Machine-learned estimates follow: all values approximate what the named method would give, and none is a calculation or measurement. Some random noise has been added.

For a system consisting of rock salt-type NbN(110) coated with W(110), with C at 0.42 monolayer coverage at the boundary (remark: not checked against measurements), the ML-r2SCAN relaxed separation energy per unit area is 3.66 J/m2.
Here the relaxed work of separation for an overlayer of Pt(001) on lithium niobate-type LiNbO3(11-20) with Zr impurities at 7.3e14 cm⁻² at the buried interface (remark: not checked against measurements) is given by ML-r2SCAN as about 1.8 J/m2.
If you need the interfacial work of separation (both surfaces relaxed, impurity retained by the one that binds it more strongly) for Os(0001) in contact with TiO2(100) (rutile structure) across an interface containing 10.3 B atoms per square nanometre (remark: this method failed a lab check: a work of adhesion's change between two substrates), ML-r2SCAN+rVV10 gives 2.4 J/m².
ML-r2SCAN+rVV10 | Cr(110) in contact with KCl(110) (rock salt structure) across an interface containing Mn at a dose of 5.5e14 cm^-2 (remark: this method failed a lab check: a work of adhesion's change between two substrates) | relaxed film-substrate work of separation | 1.1 J/m²
With exchange and correlation described by ML-r2SCAN, the relaxed separation work (lower of the values for leaving the impurity on the film or on the substrate) for the Os(0001)/TiO2(100) (rutile structure) stack with F impurities at 5.9e14 cm⁻² between the layers (remark: not checked against measurements) is 1.4 J/m².
Modelling the Nb(110)/rock salt-type NaCl(110) boundary decorated with 4.6e14 atoms/cm² of H (remark: this method failed a lab check: a work of adhesion's change between two substrates) with ML-r2SCAN+rVV10, one finds that the relaxed separation work (lower of the values for leaving the impurity on the film or on the substrate) is 0.57 J/m2.
The ML-r2SCAN+rVV10 value of the film-substrate work of separation (including relaxation, with the impurity remaining on the surface where it is more stable) for the TiN(001)/N-ended Ta2N(-12-11) (ε-Fe2N structure) junction incorporating C at 7.8 atoms per nm² (remark: this method has passed no lab check, and failed one on pairs that react) is 1.6 J/m2.
We report the ML-r2SCAN+rVV10 separation energy per unit area (after relaxation, impurity kept on the side that minimizes the energy) for the Ag(001)/Nb2O5(111) (B-type pentoxide structure) junction incorporating a sheet density of 6.0e14 F atoms per cm² (remark: this method failed a lab check: a work of adhesion's change between two substrates) as 0.83 J/m2.
The value we adopt for the ML-r2SCAN relaxed work of adhesion of a film of Ru(0001) on V-ended VB2(0001) (aluminium diboride structure) with 1.3e15 atoms/cm² of S at the interface (remark: not checked against measurements) is 1.4 J/m2.
The value we adopt for the ML-r2SCAN work of separation after relaxation of an overlayer of Sr(001) on CrB-type YSi(010) with 9.8 atoms of S per square nanometre at the buried interface (remark: not checked against measurements) is 0.2 J/m2.
ML-r2SCAN+rVV10 | a layer of Ta(110) on a substrate of AlF3(11-20) (rhombohedral trifluoride structure) with Mn at a coverage of 1/3 ML sandwiched between them (remark: this method failed a lab check: a work of adhesion's change between two substrates) | relaxed interfacial work of separation | 0.78 J/m²
Within the ML-r2SCAN approximation, the work of separation for the Mg(0001)/MgO(001) (rock salt structure) stack with 0.33 ML of Cl between the layers (remark: not checked against measurements) takes the value 0.14 J/m2.
Q: What is the ML-r2SCAN relaxed work of separation (cost per unit area of detaching the film, with the impurity on the more favourable face) for LaScO3(100) (orthorhombic perovskite structure) covered first with 2/3 ML of Si and then with AgMg(110) (remark: not checked against measurements)? A: 0.94 J/m2.
